Estimates, from a fitted model

# ML-estimated band gap [eV]; ML-estimated thermal conductivity λ [W/(m K)]; ML-estimated Young modulus [gigapascals]; ML-estimated Vickers hardness [GPa]
P$_{0.95}$Ta$_{0.05}$PbSe$_{3}$, 1.7 0.73 33 1.09
Yb3FeS4Cl, 1.4 1.7 73 2.98
CdAsO$_{2}$Br (No. 62), 3.3 1.3 51 1.73
Zr$_{6}$SrN$_{8}$, 1.8 8 300 19.5
Ag$_{0.6435}$Rb$_{0.0065}$Bi$_{0.45}$I$_{2}$, 1.6 0.27 18 0.67
Cr$_{2}$GeH$_{3}$I$_{7}$, 1.8 0.79 19 1.20
NaSmPb2S4, 1.7 0.8 62 1.50
Li2ZnZrSe4, 1.7 1.4 51 2.13
Ag0.32As2Se2.95S0.05, 1.5 0.8 34 0.97
SeF$_{6}$, 6.8 1.5 11 0.95
Ca$_{0.5}$YZn$_{0.5}$CuS$_{3}$ (No. 63), 2.3 1.2 90 3.11
Bi10Se14O, 0.43 0.75 53 1.12
NaZn$_{2}$B$_{0.97}$Cr$_{0.03}$Cl$_{2}$O$_{3}$, 5.8 2.6 37 2.69
Fe$_{2}$Ga$_{6}$Te$_{2}$S$_{9}$, 2.0 2.2 61 3.08
YNaGe$_{3}$Se$_{8}$, 2.0 0.73 39 2.59
Cu$_{1.83}$Ag$_{0.17}$ZnSnSe$_{4}$, 1.0 2.5 65 2.35
RbLaHgSe2.85O0.15, 2.4 0.54 39 1.26
MnAsS$_{1.57}$Se$_{1.43}$, 1.6 2.2 42 1.36
LuV0.75P0.25O4 (I41/amd), 3.8 6.3 150 7.8
BeO0.7S0.3, 6.2 36 260 8.9
Ga$_{3}$RbSe$_{5}$, 2.6 1.0 36 2.31
RuS$_{1.8525}$Se$_{0.0975}$, 1.3 15 300 17.4
Al0.51In0.49As, 1.6 8 90 4.71
MgIn0.6Ga1.4Se2S2, 2.8 1.9 50 2.77